Calculated results with some random noise added

| crystal | space group | system | method | remark | binding energy (positive if they attract) (between neutral defects) [eV] |
|---|---|---|---|---|---|
| tungstenite (tungsten disulfide) | P6$_3$/mmc | N-Nb pair (N$_{\mathrm{S}}$–Nb$_{\mathrm{W}}$) | approximate hybrid DFT (HSE06) | - | 0.39 |
| anatase titanium dioxide | - | vacancy-H pair (v$_{\mathrm{Ti}}$–H$_{\mathrm{i}}$) | approximate hybrid DFT (HSE06) | the host may rearrange around v_Ti–H_i(0); the host may rearrange around v_Ti(0) | 2.59 |